About these data: all values are estimated by a machine-learned model of the named method and are neither calculated nor measured. Some random noise has been added.

In ML-predicted r2SCAN, the interfacial segregation energy (energy at the preferred interface site, taking the semiconductor interior as zero) associated with the FeCo2Si/Si(110) heterointerface hosting interstitial O (remark: an idealized interface) is about -0.43 eV.
Density functional theory with ML-predicted HSE06 puts the pair dissociation energy (energy needed to split the neutral pair into isolated neutral defects) for one O atom in an interstitial position and one H atom in place of a host O atom in adjacent positions in the rutile TiO2 lattice at about 3.89 eV.
Our ML-predicted r2SCAN estimate of the separation energy per unit area (after relaxation, impurity kept on the side that minimizes the energy) for the Cu(001)/Mo2N(001) (anti-anatase structure) boundary decorated with a sheet density of 6.7e14 N atoms per cm² (remark: not checked against measurements) is about 1.2 J/m².
For the Cr(110)/baddeleyite-type HfO2(111) boundary decorated with S impurities at 6.2e14 cm⁻² (remark: not checked against measurements), we find the ML-predicted r2SCAN separation energy per unit area (after relaxation, impurity kept on the side that minimizes the energy) to be 0.07 J/m2.
Modelling a complex of one As atom in place of a host O atom and one Ta atom in an interstitial position at nearest-neighbour separation in Y2O3 (remark: all defects neutral) with ML-predicted HSE06, one finds that the defect-pair binding energy is 4.1 eV.
The ML-predicted r2SCAN number for the relaxed separation work of a film of Re(0001) on rock salt-type MgO(110) with S at a coverage of 1/3 ML at the interface (remark: not checked against measurements) is 0.73 J/m2.
Within ML-predicted HSE06, the pair binding energy (energy of the isolated neutral defects minus that of the neutral pair) for Ti occupying one Si site as a nearest neighbour of Hf on the Si sublattice in silicon comes to about 2.13 eV.
With ML-predicted r2SCAN+rVV10, the work of separation for a layer of Pd(111) on a substrate of rutile-type RuO2(110) with 8.9e14 atoms/cm² of O sandwiched between them (remark: this method has passed no lab check, and failed one on pairs that react) is 1.63 J/m2.
System: the Pd(111)/ZnWO4(010) (wolframite structure) interface after the addition of 0.40 ML of Si (remark: this method failed a lab check: a work of adhesion's change between two substrates); functional: ML-predicted r2SCAN+rVV10; work of separation: 0.90 J/m².
